Within ML-HSE06 with spin–orbit coupling, an In0.25Ga0.75As0.125N0.875/In0.1875Al0.8125As0.4375Sb0.5625 heterostructure on GaAs(001) (remark: this method failed a lab check) is found to have an electron barrier from the first layer into the second of 0.47 eV.
Al2CS [P-4m2] was studied in ML-r2SCAN, where its electron effective mass equals 0.256 m_e.
A neutral Al vacancy (VAl) in Al3Pd2 [P-3m1] (aluminum chemical potential at its upper limit) was studied in ML-r2SCAN, where its formation energy equals 2.34 eV.
P on Sn's site in Ba3Sn2 [P43212] was studied in ML-DD-RSH-CAM (remark: further charges may be stable), where its transition level above valence band (+1/0) equals 0.59 eV.
A (11-20) slab of Sn2Ca [P6/mmm] was studied in ML-r2SCAN, where its surface energy equals 0.38 J/m2.
Within ML-r²SCAN+rVV10, In2ZnAl2Sr2Sb6 [Ibam] (300 K) is found to have an isotopically pure lattice thermal conductivity of 0.96 W/(m K).
Within ML-r2SCAN, a (103) slab of Ir2Co2Y [I4/mmm] is found to have a work function of 4.21 eV.
WTeO6 [Pmn21] was studied in ML-r2SCAN, where its electronic permittivity by r2SCAN equals 4.89.
Within ML-r2SCAN, the (211) surface of TaMoB [Pmma] is found to have a surface energy of 3.45 J/m2.
Within ML-HSE06, NiDy2GeO6 [P21/c] is found to have a static dielectric constant of 15.6.
a-GeWOx (Ge:W = 97:3) was studied in ML-r²SCAN+rVV10 (remark: a learned potential made the glass), where its Young's modulus equals 42.6 GPa.
FeCrVSi2O9 [P-1] was studied in ML-PBEsol+U, where its static dielectric constant equals 13.5.
Within ML-r2SCAN, (Al,Ho)Ox-inserted amorphous SiO2/HfO2 at a cation dose of 10.9×10¹⁴ cm⁻² (50% Al, 50% Ho) (remark: a learned potential made the glass; this method failed a lab check; the HfO2 is largely crystalline) is found to have a threshold shift of -0.152 V.
F-site O (OF) in SnCaLi2F8 [I-4] (at the allowed chemical potentials that minimize its formation energy) was studied in ML-r²SCAN with HSE06 band edges (remark: further charges may be stable), where its formation energy with Fermi level in mid gap equals 2.22 eV.
Ba-site La (LaBa) in BaB2Se4 [Cc] was studied in ML-r²SCAN+rVV10 with HSE06 band edges (remark: further charges may be stable), where its transition level above valence band (+1/0) equals 2.19 eV.
C14H30N4O10 [P-1] was studied in ML-r2SCAN, where its electron effective mass equals 10.4 m_e.
The (11-20) surface of Be2Ge2S6 [R-3] was studied in ML-r²SCAN+rVV10, where its ionization potential equals 6.41 eV.
Within ML-HSE06, amorphous Si50Mg30Zn12La8 oxide (remark: a learned potential made the glass) is found to have an estimated gap with tail states of 5.35 eV.
Within ML-r²SCAN+rVV10, SnBa2P2 [P21/c] (300 K) is found to have an isotopically pure lattice thermal conductivity of 1.98 W/(m K).
NaTaF6 [R-3] was studied in ML-r2SCAN, where its static dielectric constant equals 4.86.
Within ML-r2SCAN, a (11-20) slab of Tc3TaHf2 [P63/mmc] is found to have a surface energy of 2.74 J/m2.
Within ML-r²SCAN+rVV10, a (010) slab of OsSbS [Fdd2] (from the bulk band edges) is found to have an ionization potential of 5.18 eV.
a-Zr0.52Nb0.48Ox was studied in ML-r²SCAN+rVV10 (remark: a learned potential made the glass), where its formation energy equals -3.25 eV/atom.
Within ML-r²SCAN+rVV10, TlYEuPSe5 [Ama2] is found to have an estimated band gap of 0.17 eV.
La0.5Bi0.5Ga0.25Sc0.75O3/SrTiO3 on KTaO3(001) was studied in an ML model of a dielectric-dependent hybrid with spin–orbit coupling (remark: this method failed a lab check), where its hole barrier from the first layer into the second equals 0.57 eV.
The (10-10) surface of ZnNH [P6/m] (from the bulk band edges) was studied in ML-HSE06, where its ionization potential equals 5.46 eV.
Ima2 Ba2In2O5(100) on R3c Ag3AsS3(11-20) was studied in ML-r²SCAN+rVV10 with HSE06 band edges, where its valence offset (film less substrate) equals -0.52 eV.
A (11-24) slab of CdS [P63/mmc] was studied in ML-r2SCAN, where its surface energy equals 0.45 J/m2.
Sr3CaAl4O10 [P-1] was studied in ML-r²SCAN+rVV10, where its formation energy equals -3.35 eV/atom.
The (010) surface of CsLiSO4 [P2] was studied in ML-r2SCAN, where its ionization potential equals 6.17 eV.
A (100) slab of Al4BiTe5 [Imm2] was studied in an ML model of the study of adsorption in HSE06+D4 (starting from r²SCAN's structures), where its adsorption energy of Cl by HSE06+D4 equals -1.37 eV.
Si0.9375Ge0.0625/In0.25Ga0.75P on Si0.59Ge0.41(001) was studied in ML-HSE06 with spin–orbit coupling (remark: this method failed a lab check), where its electron barrier from the first layer into the second equals 0.65 eV.